Rough figures, taken from calculations and perturbed at random

| Compound | System | Theory | Remark | Result |
|---|---|---|---|---|
| m-hafnium oxide | nitrogen-silicon pair (N_O–Si_Hf) | approximate DFT-HSE06 | - | binding energy (positive if they attract) (N_O(-1) + Si_Hf(0) → N_O–Si_Hf(-1)) 0.34 eV |
| zinc-blende silicon carbide | aluminum-boron pair (Al_Si–B_Si) | approximate DFT-HSE06 | Al_Si(0) may not be converged | binding energy (positive if they attract) (Al_Si(0) + B_Si(0) → Al_Si–B_Si(0)) 0.37 eV |